Surrogate-model predictions for real and hypothetical materials (not calculations).

| formula | space group | functional | result |
|---|---|---|---|
| Sr2CuAuN | P4/mmm | ML-r²SCAN | DOS at the Fermi level (SOC included) 0.483 per eV per atom |
| Sr7VBi2O11 | P4/nmm | ML-r²SCAN | predicted E_gap with SO coupling 0.02 eV |
| Na12SbAsI2O8 | Fmm2 | ML-r²SCAN shifted to the HSE06 gap | birefringence Δn at long wavelengths 0.0246 |
| Ge4PTe3 | P4/mmm | ML-r²SCAN+rVV10 | R at λ = 633 nm 78.8 % |